# Machine-learning estimates (not calculations)

## InGaAs (In fraction 0.5)/In$_{0.0625}$Ga$_{0.9375}$P$_{0.25}$Sb$_{0.75}$ heterojunction on a (001) InP substrate
ML-HSE06 + SOC results
remark: this method failed a lab check
CBO (In$_{0.0625}$Ga$_{0.9375}$P$_{0.25}$Sb$_{0.75}$ relative to In$_{0.5}$Ga$_{0.5}$As): 0.68 eV

## CdS/CdMgSe (Cd fraction 0.125) heterojunction on a (001) Zn$_{0.625}$Cd$_{0.375}$Se substrate
ML-HSE06 + SOC results
remark: this method failed a lab check
CBO (Cd$_{0.125}$Mg$_{0.875}$Se relative to CdS): 1.01 eV

## In$_{0.25}$Ga$_{0.75}$As$_{0.75}$Sb$_{0.25}$/InGaSb (In fraction 0.0625) heterojunction on a (001) InP substrate
ML-HSE06 + SOC results
remark: this method failed a lab check
CBO (In$_{0.0625}$Ga$_{0.9375}$Sb relative to In$_{0.25}$Ga$_{0.75}$As$_{0.75}$Sb$_{0.25}$): 0.63 eV

## InAs/Al$_{0.8125}$Ga$_{0.1875}$As$_{0.6875}$Sb$_{0.3125}$ heterojunction on a (110) GaSb substrate
ML-HSE06 + SOC results
remark: this method failed a lab check
CBO (Al$_{0.8125}$Ga$_{0.1875}$As$_{0.6875}$Sb$_{0.3125}$ relative to InAs): 0.94 eV

## SiGe (Ge fraction 0.71875)/SiGe (Ge fraction 0.1875) heterojunction on a (110) Si substrate
ML-HSE06 + SOC results
remark: this method failed a lab check
CBO (Si$_{0.8125}$Ge$_{0.1875}$ relative to Si$_{0.28125}$Ge$_{0.71875}$): -0.08 eV

## AlAsP (P fraction 0.3125)/AlGaP (Al fraction 0.625) heterojunction on a (001) InP substrate
ML-HSE06 + SOC results
remark: this method failed a lab check
CBO (Al$_{0.625}$Ga$_{0.375}$P relative to AlAs$_{0.6875}$P$_{0.3125}$): -0.11 eV

## SiGe (Ge fraction 0.875)/SiGe (Ge fraction 0.84375) heterojunction on a (001) Si$_{0.03}$Ge$_{0.97}$ substrate
ML-HSE06 + SOC results
remark: this method failed a lab check
CBO (Si$_{0.15625}$Ge$_{0.84375}$ relative to Si$_{0.125}$Ge$_{0.875}$): 0.00 eV

## ZnSeTe (Te fraction 0.25)/AlGaAs (Al fraction 0.75) heterojunction on a (110) Ge substrate
ML-HSE06 + SOC results
remark: this method failed a lab check
CBO (Al$_{0.75}$Ga$_{0.25}$As relative to ZnSe$_{0.75}$Te$_{0.25}$): 0.16 eV